Machine-learning estimates, not calculations

Task: estimate the estimated hybrid DFT (HSE06) result for Lu on Zr's site next to Zn on Zr's site in monoclinic ZrO2 in P21/c (remark: shallow levels aren't counted).
Answer: transition level ε(-3/-1) measured from the VBM 1.64 eV

Task: estimate the ML-predicted hybrid DFT (HSE06) result for Zr substituting for Si paired with Ca substituting for Si (Zr_Si–Ca_Si) in alpha-quartz silica (remark: shallow levels aren't counted).
Answer: transition level ε(0/+1) measured from the VBM 0.65 eV

Q: What does ML-predicted hybrid DFT (HSE06) give for La substituting for Ge paired with In substituting for Ge (La_Ge–In_Ge) in rutile germania (remark: shallow levels aren't counted)?
A: The transition level ε(0/+1) measured from the VBM is 0.42 eV.

Q: What does estimated hybrid DFT (HSE06) give for N substituting for O paired with Be substituting for Hf (N_O–Be_Hf) in HfO2 (hafnia) in Pca2_1 (remark: shallow levels aren't counted)?
A: The transition level ε(-1/0) measured from the VBM is 2.68 eV.

Q: What does estimated hybrid DFT (HSE06) give for Y on Ga's site next to interstitial C in wurtzite GaN in P63mc (remark: shallow levels aren't counted)?
A: The transition level ε(-1/0) measured from the VBM is 2.82 eV.

Q: What does estimated hybrid DFT (HSE06) give for an Al vacancy paired with Ag substituting for Al (V_Al–Ag_Al) in α-aluminum oxide in R-3c (remark: shallow levels aren't counted)?
A: The transition level ε(-3/-2) measured from the VBM is 2.06 eV.

Task: estimate the ML-predicted hybrid DFT (HSE06) result for substitutional Zn paired with substitutional Sb (Zn_Si–Sb_Si) in diamond cubic silicon (remark: shallow levels aren't counted).
Answer: transition level ε(-1/0) measured from the VBM 0.29 eV

Task: estimate the ML-hybrid DFT (HSE06) result for Hf on Y's site next to interstitial Cl in cubic Y2O3 in Ia-3 (remark: shallow levels aren't counted).
Answer: transition level ε(0/+1) measured from the VBM 2.34 eV